ML estimates for known or invented materials (not simulated directly).

ML-r2SCAN+rVV10 gives amorphous 64WO$_3$·23SnO$_2$·13MgO (remark: a learned potential made the glass) a ρ of 5.7 g/cm^3.
ML-r2SCAN with hybrid band edges predicts that ZrO$_{1.45}$N$_{0.36}$ on a GaSb substrate (remark: a learned potential made the glass; this method failed a lab check) has a conduction-band offset ΔE$_c$ (Zr$_1$O$_{1.45}$N$_{0.36}$ relative to GaSb) of 1.3 eV.